Machine-learning estimates, not calculations

- film of Y (0001) on MoC (10−10) (tungsten carbide structure): estimated r2SCAN+rVV10 (remark: this method has passed no lab check, and failed one on pairs that react) ideal work of separation (W<sub>sep</sub>) 4.24 J/m²
- film of Tl (0001) on BaO-terminated BaTiO<sub>3</sub> (001) (cubic perovskite structure): estimated r2SCAN+rVV10 (remark: this method failed a lab check: a work of adhesion's change between two substrates) ideal work of separation (W<sub>sep</sub>) 0.42 J/m²
- cubic Laves phase NdPt<sub>2</sub> (100)/orthorhombic Ta<sub>3</sub>S<sub>2</sub> (010): estimated r2SCAN+rVV10 separation work 1.5 J/m²
- cubic LuRh<sub>2</sub> (110)/Chevrel-phase Mo<sub>3</sub>Te<sub>4</sub> (10-11): estimated r2SCAN+rVV10 separation work 2.1 J/m²
- Im-3m Na(110) on Pnma Ru2Si(010): estimated r2SCAN+rVV10 separation work 1.47 J/m²
- cubic SrTl (110)/face-centered cubic Ni (111): estimated r2SCAN+rVV10 separation work 2.48 J/m²
- cubic YZn (100)/orthorhombic Ca<sub>3</sub>VN<sub>3</sub> (100): estimated r2SCAN+rVV10 (remark: this method failed a lab check: work of separation) separation work 1.41 J/m²
- Ni(001) on TiO2(001) (brookite structure): estimated r2SCAN+rVV10 (remark: this method failed a lab check: a work of adhesion's change between two substrates) ideal work of separation (W<sub>sep</sub>) 1.84 J/m²